Surrogate-model predictions

Pt$_2$Ge$_3$(001) (Pnma) on RbBr(100) (Fm-3m); ML-estimated r2SCAN+rVV10 (remark: this method failed a lab check: work of separation); work of separation W$_{sep}$ 0.3 J m-2